Machine-learning estimates, not calculations

With ML-predicted r2SCAN+rVV10, we obtain for the Au (111)/CaMoO4 (112) (scheelite structure) interface (remark: this method failed a lab check: a work of adhesion's change between two substrates) an ideal work of separation (W_sep) of 0.4 J m⁻².